Estimated by a model fitted to DFT

At the estimated HSE06 level, P interstitial carrying total charge +1 in zinc-blende CdTe shows a long-range migration barrier of 0.67 eV.
According to estimated r2SCAN, P interstitial [+1] in GaN (wurtzite) has a migration energy of 1.21 eV.